Formula & Symmetry & Functional & Result \\
\hline
La₆TeSe₂Br₄F₈ & R3̄m & ML-r2SCAN & high-frequency dielectric constant ε∞ 4.4 \\
ZnSiSeO₆ & P4₂nm & ML-r2SCAN & electronic contribution to the dielectric constant from r2SCAN 4.3 \\
MgSi₂Se₅ & C2/m & ML-HSE06 & high-frequency dielectric constant ε∞ 5.1 \\
BaZn₂F₆ & C2/c & ML-r2SCAN & high-frequency dielectric constant ε∞ 2.3 \\